orthorhombic GeS(001) on top of hexagonal BaTiSi3O9(0001)
functional: ML-r²SCAN+rVV10 with HSE06 band edges
valence band step from BaTiSi3O9 to GeS: 3.05 eV

Na2GaLaS4 (space group I-4, No. 82)
functional: ML-r2SCAN meta-GGA
ΔH_f: -1.59 eV per atom

La3Rh4P4(11-20) (space group P3, No. 143)
functional: ML-r2SCAN meta-GGA
vacuum work function: 3.34 eV

amorphous Ta76Mg24 oxide
functional: ML-r²SCAN+rVV10
remark: a learned potential made the glass
energy of formation from the elements: -3.04 eV per atom

Zr3U2AlW3C4 (space group P-1, No. 2)
functional: ML-r2SCAN meta-GGA
estimated band gap: 0.00 eV

Mg4ZrN4 (space group P-1, No. 2), Zr-site Nb (Nb_Zr), under the most favorable growth conditions for the defect
functional: ML-r²SCAN with HSE06 band edges
remark: further charges may be stable
formation energy ΔE_f with the Fermi level at the center of the bandgap: -1.03 eV

InGaAs (62.5% In)/In0.125Ga0.875As0.3125P0.6875 heterostructure, strained to InAs (110)
functional: ML-HSE06 with spin–orbit coupling
remark: this method failed a lab check
valence band step from In0.125Ga0.875As0.3125P0.6875 to In0.625Ga0.375As: -0.05 eV

BaAcAgS3 (space group Cmcm)
functional: ML-r²SCAN+rVV10
estimated band gap: 2.31 eV

PmScSiO5 (space group P2_1/c, No. 14)
functional: ML-r²SCAN, quasi-harmonic to first order
r2SCAN-calculated average linear thermal expansivity at T = 300 K: 6.1 ppm/°C

amorphous Sb49Ga19S32
functional: an ML model of a learned potential
mass density (ρ): 4.98 g/cm3

Ca3Ge4 (space group P6_3/m, No. 176), Ge-site Cr (Cr_Ge)
functional: ML-r²SCAN with HSE06 band edges
remark: further charges may be stable
acceptor ionization energy (-1/0): 0.45 eV

Ga2Al2Sb3P (space group C2)
functional: ML-r²SCANh
estimated band gap: 1.55 eV

AlAs0.5P0.5/GaAs0.0625Sb0.9375 on InP(001)
functional: ML-HSE06 with spin–orbit coupling
remark: this method failed a lab check
valence band step from GaAs0.0625Sb0.9375 to AlAs0.5P0.5: -1.33 eV

Ti4B3N (space group R-3m), neutral B vacancy, B-rich
functional: ML-r2SCAN meta-GGA
ΔE_f: 2.28 eV

Al2Fe18HgPd (space group Pmc2_1, No. 26)
functional: ML-r2SCAN meta-GGA
incompressibility: 151 GPa

Pnma GeSe(100) on R-3m NiCl2(0001)
functional: ML-r²SCAN+rVV10 with HSE06 band edges
valence band step from NiCl2 to GeSe: 2.84 eV

Sc2AlN (space group P6/mmm, No. 191)
functional: ML-r2SCAN meta-GGA
shear modulus of elasticity: 85 GPa

Rb8PdTe3 (space group Pm-3m, No. 221)
functional: ML-HSE06+D3
ΔH_f: -0.83 eV per atom

Mo2HfO6 (space group Pmn2_1, No. 31)
functional: ML-r²SCAN, quasi-harmonic to first order
r2SCAN-calculated average linear thermal expansivity at T = 300 K: 4.4 ppm/°C

CsNbS2 (space group Pmn21)
functional: ML-r²SCAN+rVV10
shear modulus of elasticity: 32.7 GPa

BiS2 (space group P21), (101) surface, from the bulk band edges
functional: ML-r²SCAN+rVV10
ionization energy: 5.37 eV

TiHf2N3(10-12) (space group P-3m1, No. 164)
functional: ML-r2SCAN meta-GGA
r2SCAN-calculated hydrogen adsorption energy ΔE_H: -0.63 eV

C5H9GdN2O8 (space group C222_1, No. 20)
functional: ML-HSE06 hybrid DFT
estimated band gap: 6.46 eV

Ga16TeSe7O48(10-13) (space group P6_3/mmc, No. 194)
functional: ML-r2SCAN meta-GGA
ionization energy: 7.30 eV